Estimated by a model fitted to DFT

tungstenite (WS2) (P63/mmc), gallium–titanium defect pair (GaW–TiW); ML-DFT-HSE06 (remark: shallow levels aren't counted); transition level above valence band (0/-1): 0.15 eV
sapphire (Al2O3), barium–copper defect pair (BaAl–CuAl); estimated DFT-HSE06 (remark: shallow levels aren't counted); transition level above valence band (-1/-2): 2.36 eV